These calculated values have been blurred a little, so none is exact.

With exchange and correlation described by approximate r²SCAN with HSE06 band edges, the EF − Ev at the interface for Yb3Ge5/aluminum arsenide (001) (remark: this method failed a lab check: a barrier's change between two contacts on one III–V crystal; this method failed a lab check: a barrier's change between two nitrides or other such compounds on Si or Ge) is about 1.27 eV.
Checked the approximate r2SCAN meta-GGA three-dimensional migration energy for He_{i} migration in bixbyite Y2O3 (Ia-3, net charge 0) and got 0.36 eV.
Approximate r2SCAN meta-GGA puts the lowest site segregation energy ΔE_seg for a solid solution of tantalum in palladium at a temperature of 600 K at -0.22 eV.
The approximate r2SCAN meta-GGA data give the (4+/3+) CTL above the VBM for C on O's site next to Cl on O's site in α-Al2O3 (R-3c) (remark: C_O–Cl_O(+4) may not be converged; the host may rearrange around C_O–Cl_O(+3); the host may rearrange around C_O–Cl_O(+4)) as about 1.5 eV.
The approximate PBE0 data give the (2+/0) CTL above the VBM for the (V_{O}–In_{Ga}) defect complex in monoclinic Ga2O3 as about 3.14 eV.
The approximate HSE06 hybrid DFT Eb (positive means attraction) for neutral defects for the (Ti_{Hf}–F_{O}) defect complex in zircon-type HfSiO4 is about 3.0 eV.
If approximate r2SCAN meta-GGA is used for substitutional Sb on Ge or Si sites at the Si/Si0.75Ge0.25(001) heterointerface (at a coverage of 1.66 × 10¹⁴ atoms cm⁻²) (remark: the alloy is an ordered stand-in), the resulting energy change on moving the impurity from the main interface site to a substitutional site in the silicon interior is 0.1 eV.
Note that the approximate r2SCAN meta-GGA acceptor ionization energy (0/-) for the (V_{C}–B_{C}) defect complex in 4H-SiC is 1.8 eV.
According to approximate r²SCAN+rVV10 with HSE06 band edges, the valence band lineup (MoO3 measured from In2Se3-oct) for 1L-In2Se3-oct/1L-molybdenum trioxide (remark: unreliable, as it has next to no gap; this method failed a lab check: barrier for holes) equals about -2.39 eV.
Method: approximate HSE06 hybrid DFT; property: (0/2-) CTL above the VBM; structure: the (V_{Ga}–Cd_{Ga}) defect complex in wurtzite GaN (P6_3mc) (remark: Cd_Ga–v_Ga(0) can rearrange into a lower defect; the host may rearrange around Cd_Ga–v_Ga(0); Cd_Ga–v_Ga can rearrange into a lower defect); value: 1.23 eV.
For Si0.75Ge0.25 on (001) Si with Pb substitution for either Ge or Si at the interface (at a coverage of 1.69 × 10¹⁴ atoms cm⁻²) (remark: the alloy is an ordered stand-in), the partition energy in Si0.75Ge0.25 relative to Si at the approximate r2SCAN meta-GGA level of theory is about 0.1 eV.
If you need the Eb (positive means attraction) for neutral defects for the (Fe_{i}–C_{Si}) defect complex in diamond cubic Si (Fd-3m), approximate HSE06 hybrid DFT gives -0.47 eV.
The approximate HSE06 hybrid DFT value of the Eb (positive means attraction) for neutral defects for the (H_{i}–Ta_{Hf}) defect complex in ordered Hf0.5Zr0.5O2 (Pc, compositionally ordered alloy) is 2.33 eV.
